Estimated by a model fitted to DFT

ML-HSE06 predicts that a defect pair of a W substitutional on Ga and a Ga vacancy in β-gallia (remark: shallow levels aren't counted) has a charge-state transition level (1−/2−) referenced to the VBM of 3.61 eV.

surrogate HSE06 gives a defect pair of a Cl substitutional on O and a S substitutional on O in α-aluminium oxide (R$\bar{3}$c) a binding energy (positive = bound) for Cl$_\text{O}^{1-}$ + S$_\text{O}^{0}$ → (Cl$_\text{O}$-S$_\text{O}$)$^{1-}$ of 0.64 eV.

ML-HSE06 gives a defect pair of a Zr substitutional on Ga and the N interstitial in indium gallium zinc oxide (P2/m) (compositionally ordered alloy) a binding energy (positive = bound) for E$_F$ at the VBM of -0.94 eV.

ML-estimated HSE06 gives a defect pair of a Ga substitutional on C and the N interstitial in 4H-carborundum a binding energy (positive = bound) for Ga$_\text{C}^{0}$ + N$_\text{i}^{1+}$ → (Ga$_\text{C}$-N$_\text{i}$)$^{1+}$ of 1.3 eV.

ML-HSE06 gives S on Si's site next to Zr on Si's site in diamond cubic Si (Fd-3m) a binding energy (positive = bound) for S$_\text{Si}^{0}$ + Zr$_\text{Si}^{0}$ → (S$_\text{Si}$-Zr$_\text{Si}$)$^{0}$ of 1.03 eV.

ML-estimated HSE06 predicts that W interstitial migration in bixbyite indium sesquioxide (Ia$\bar{3}$) (q = +6) has a migration barrier of 1.71 eV.

ML-HSE06 gives a defect pair of an O vacancy and the N interstitial in m-hafnium dioxide (remark: shallow levels aren't counted) a charge-state transition level (4+/3+) referenced to the VBM of 1.29 eV.

surrogate HSE06 gives Fe migration by the interstitial mechanism in InGaAs2 (P-4m2) (ordered zinc-blende, charge 0) a migration barrier of 0.37 eV.

estimated HSE06 gives a defect pair of a Ga substitutional on Hf and a Si substitutional on Zr in hafnium zirconate (Pc) (compositionally ordered alloy) a binding energy (positive = bound) for Ga$_\text{Hf}^{1-}$ + Si$_\text{Zr}^{0}$ → (Ga$_\text{Hf}$-Si$_\text{Zr}$)$^{1-}$ of 0.49 eV.

ML-HSE06 predicts that a defect pair of a Ga substitutional on Sr and the N interstitial in tetragonal strontium titanium oxide (I4/mcm) (remark: shallow levels aren't counted) has a charge-state transition level (2+/1+) referenced to the VBM of 1.91 eV.

estimated HSE06 gives a defect pair of a Mn substitutional on Al and a Na substitutional on Al in wurtzite aluminium nitride (P6$_3$mc) (remark: shallow levels aren't counted) a charge-state transition level (1+/0) referenced to the VBM of 0.77 eV.

ML-predicted HSE06 gives a defect pair of the Cl interstitial and the H interstitial in monoclinic zirconium oxide (remark: shallow levels aren't counted) a charge-state transition level (3+/2+) referenced to the VBM of 0.32 eV.